crystalline MoTa on amorphous ZrO2 with 4.5 O/nm² between them | ML-r2SCAN (remark: a learned potential made the glass; this method failed a lab check) | effective work function 3.98 eV
Ba<sub>4</sub>H<sub>4</sub>ICl<sub>3</sub> (P4mm, #99) | ML-r2SCAN+rVV10 | mean electron mass 0.60 m_e
amorphous Mg82Si13Sc5 oxide | ML-r2SCAN (remark: a learned potential made the glass) | formation energy -2.87 eV/atom
Be(NH<sub>3</sub>)<sub>2</sub>F<sub>2</sub> (P2<sub>1</sub>/c, #14) | ML-HSE06 | estimated band gap 7.93 eV
amorphous Sb53S47 | ML-r2SCAN (remark: a learned potential made the glass) | static dielectric constant 24.5
rubidium thallium tungsten selenide RbTlWSe<sub>4</sub> (Cmmm, #65) | ML-r2SCAN+rVV10 | mean electron mass 1.16 m_e
lanthanum tantalum oxide LaTaO<sub>4</sub> (P2<sub>1</sub>/c, #14), tungsten replacing tantalum (W<sub>Ta</sub>) | ML-r2SCAN with HSE06 band edges (remark: further charges may be stable) | transition level above valence band (0/-1) 4.15 eV
chromium vanadium sulfide CrV<sub>3</sub>S<sub>8</sub> (P-6m2, #187) | ML-r2SCAN+rVV10 | plasma frequency 0.55 eV
gallium tin oxide GaSn<sub>3</sub>O<sub>6</sub> (P1, #1) | ML-r2SCAN+U | estimated band gap 1.31 eV
La(001)–BaF<sub>2</sub>(111) interface | ML-r2SCAN+rVV10 with HSE06 band edges | electron barrier 1.53 eV
In<sub>5</sub>SbTe<sub>5</sub> (C2/m, #12), (001) surface | ML-r2SCAN | surface energy 0.25 J/m2
orthorhombic RuAs<sub>2</sub>(101)/SnSe(010) [Cmcm] heterointerface | ML-r2SCAN+rVV10 with HSE06 band edges | valence offset (film less substrate) -0.10 eV
SiO<sub>2</sub>/HfO<sub>2</sub> (amorphous, oxide dipole layer with Nb/V = 50/50) | ML-r2SCAN (remark: a learned potential made the glass; this method failed a lab check; the HfO2 is largely crystalline) | threshold shift -0.267 V
MgBe<sub>3</sub>Zn<sub>2</sub>Te<sub>3</sub>Se<sub>3</sub> (Fdd2, #43) | ML-r2SCAN+rVV10 | hole mass 0.55 m_e
largely disordered Sc<sub>3</sub>V gate electrode on a-HfO<sub>2</sub> | ML-r2SCAN (remark: a learned potential made the glass; this method failed a lab check) | effective work function 3.43 eV
Au3P11 (Cm), (010) surface | ML-r2SCAN | ionization energy 5.16 eV
In<sub>5</sub>Sb<sub>2</sub>P<sub>2</sub> (Cmce, #64) | ML-r2SCAN+rVV10 | energy of formation -0.09 eV/atom
Mn2Al2CrRuO8 (P2_1, No. 4) | ML-r2SCAN+U | mean electron mass 6.8 m_e
Ag(001)–CeO<sub>2</sub>(111) interface | ML-r2SCAN+rVV10 with HSE06 band edges | electron barrier 0.83 eV
ScAlB2H12 (C2/m) | ML-r2SCAN | mean electron mass 1.43 m_e
Y2U3Bi4O6 (P21/c), (010) surface | ML-r2SCAN+D4 | surface energy 0.82 J/m2
lithium gallium telluride LiGaTe<sub>2</sub> (Pna2<sub>1</sub>, #33) | ML-r2SCAN (remark: without LO-TO splitting) | top optical phonon 317 cm-1
amorphous aluminum hafnium titanium oxide (Hf/(Al+Hf+Ti) = 0.22, Ti/(Al+Hf+Ti) = 0.12) | ML-r2SCAN+rVV10 (remark: a learned potential made the glass) | Young's modulus 154 GPa
K<sub>3</sub>CuTe<sub>2</sub>As<sub>6</sub>O<sub>15</sub> (Fdd2, #43) | ML-r2SCAN and r2SCAN+rVV10 | static permittivity 8.6